Approximate values from a learned model for materials that may not exist.

Li(110) on SnO2(110) (rutile structure) by ML-r2SCAN+rVV10 with HSE06 band edges -> Schottky barrier to the conduction band -0.63 eV
rhombohedral In5La9S21 (R3) by ML-r2SCAN meta-GGA -> predicted E_g 2.51 eV
trigonal GaHg3Sm2 (P3m1) by ML-r2SCAN meta-GGA -> ρ(300 K) 101 μΩ-cm
Nb3Ba on a-Al2O3 by ML-r2SCAN meta-GGA (remark: a learned potential made the glass) -> rigid work of separation 1.94 J/m²